Machine-learning estimates, not calculations

Task: estimate the ML-predicted DFT-HSE06 result for the Mo_Ga–Se_O complex in beta-Ga2O3 (remark: shallow levels aren't counted).
Answer: transition level above valence band (+2/+1) 1.98 eV

Q: What does estimated DFT-HSE06 give for Ag on Si's site next to Pt on Si's site in diamond cubic Si [Fd-3m] (remark: shallow levels aren't counted)?
A: The transition level above valence band (0/-1) is 0.62 eV.

Task: estimate the estimated DFT-HSE06 result for the Mo_Hf–Zr_Hf complex in monoclinic HfO2 [P21/c, no. 14] (remark: shallow levels aren't counted).
Answer: transition level above valence band (+2/+1) 2.57 eV

Q: What does ML-estimated DFT-HSE06 give for the Co_i–Ni_i complex in 4H-CSi (remark: shallow levels aren't counted)?
A: The transition level above valence band (+3/+2) is 0.07 eV.

Q: What does estimated DFT-HSE06 give for the O_Zr–Cu_i complex in baddeleyite (O2Zr) (remark: shallow levels aren't counted)?
A: The transition level above valence band (-3/-4) is 4.9 eV.

Q: What does estimated DFT-HSE06 give for the Al_Sc–Fe_Sc complex in bixbyite O3Sc2 (remark: shallow levels aren't counted)?
A: The transition level above valence band (+3/+2) is 0.09 eV.

Q: What does estimated DFT-HSE06 give for the Mg_Al–Li_i complex in alpha-Al2O3 [R-3c, no. 167] (remark: shallow levels aren't counted)?
A: The transition level above valence band (0/-2) is 8.02 eV.

Task: estimate the ML-estimated DFT-HSE06 result for F on O's site next to Na on Si's site in α-quartz SiO2 [P3221] (remark: shallow levels aren't counted).
Answer: transition level above valence band (-1/-2) 3.61 eV

Q: What does ML-DFT-HSE06 give for Lu on Si's site next to interstitial Ni in ZrSiO4 [I41/amd] (remark: shallow levels aren't counted)?
A: The transition level above valence band (+1/0) is 3 eV.

Q: What does ML-predicted DFT-HSE06 give for the Ti_In–Ga_i complex in GaInO4Zn [P2/m, no. 10] (alloy in an ordered configuration) (remark: shallow levels aren't counted)?
A: The transition level above valence band (+2/+1) is 2.93 eV.

Q: What does ML-predicted DFT-HSE06 give for the As_N–As_N complex in wurtzite AlN [P63mc, no. 186] (remark: shallow levels aren't counted)?
A: The transition level above valence band (+1/0) is 1.97 eV.

Q: What does surrogate DFT-HSE06 give for the As_B–As_N complex in BN [F-43m, no. 216] (remark: shallow levels aren't counted)?
A: The transition level above valence band (+2/+1) is 3.44 eV.